Machine-learning estimates, not calculations

According to estimated HSE06, the nearest-neighbour pair of the Fe interstitial and F substituting for O in α-quartz SiO2 (remark: shallow levels aren't counted) has a +2/+1 level, VBM-referenced of 2.16 eV.
At the ML-predicted HSE06 level, the first-neighbour pair formed by the O_i defect and the Co_i defect in wurtzite GaN (remark: shallow levels aren't counted) shows a 0/-1 ionization level above the VBM of 2.4 eV.
According to ML-HSE06, B at a Si site next to substitutional Ga on the Si sublattice in diamond cubic Si (Fd-3m) (remark: shallow levels aren't counted) has a 0/-1 level, VBM-referenced of 0.21 eV.
According to estimated HSE06, P substituting for Si adjacent to the Be interstitial in β-Si3N4 (P63/m) (remark: shallow levels aren't counted) has a (+1/0) level measured from the valence band maximum of 3.65 eV.